Surrogate-model predictions

4H-SiC [P63mc], diffusion of silicon-site vanadium via silicon vacancies, 2- charge state
functional: ML-estimated r²SCAN
migration barrier: 3.69 eV

monoclinic HfO2, N on O's site next to N on O's site
functional: ML-HSE06
complex binding energy, N_O(0) + N_O(+2) → N_O–N_O(+2): 3.17 eV

α-Al2O3, La on the Al sublattice in the first coordination shell of an extra Na atom between lattice sites
functional: ML-predicted HSE06
remark: shallow levels aren't counted
+3/+2 level, VBM-referenced: 0.05 eV